Machine-learning estimates, not calculations

Calculations on Mg on B's site next to interstitial Cl in h-BN (P63/mmc) with ML-estimated HSE06 (remark: shallow levels aren't counted) yield a +2/+1 charge-state transition energy above the VBM of 0.07 eV.

Calculations on an extra, interstitial nitrogen atom beside iodine on the oxygen site in θ-Al2O3 with ML-predicted HSE06 (remark: shallow levels aren't counted) yield a +2/+1 level, VBM-referenced of 1.82 eV.

With surrogate HSE06, we obtain for the Fe_Al-Sn_Al pair in wurtzite AlN (remark: shallow levels aren't counted) a transition level above valence band (0/-2) of 4.9 eV.

Calculations on the Zr_Hf-Cr_i complex in monoclinic HfO2 (P21/c) with ML-HSE06 (remark: shallow levels aren't counted) yield a +4/+3 level relative to the VBM of 1.11 eV.

With ML-estimated HSE06, we obtain for a complex of substitutional C on the Ge site and the Li-on-Ge substitution at nearest-neighbour separation in rutile GeO2 (remark: shallow levels aren't counted) a ε(-1/-2) − E_V of 1.55 eV.

Calculations on a nearest-neighbor pair of an extra, interstitial Cu atom and Fe replacing a Si atom in α-quartz SiO2 with ML-predicted HSE06 (remark: shallow levels aren't counted) yield a ε(+1/0) above the valence band maximum of 2.66 eV.

With estimated HSE06, we obtain for Ag occupying one Si site with S on the Si sublattice as its nearest neighbour in diamond cubic Si (Fd-3m) (remark: shallow levels aren't counted) an energy of the +1/0 transition above the valence band top of 0.41 eV.

Calculations on a nearest-neighbor pair of a Cr atom at an interstitial site and a S atom occupying an O site in rock-salt MgO with surrogate HSE06 (remark: shallow levels aren't counted) yield a E(+1/0) − E_VBM of 4.93 eV.

With ML-predicted HSE06, we obtain for Sc on Hf's site next to Se on O's site in HfZrO4 (Pc) (an ordered alloy) (remark: shallow levels aren't counted) a ε(+3/+1) referenced to the valence band edge of 1.45 eV.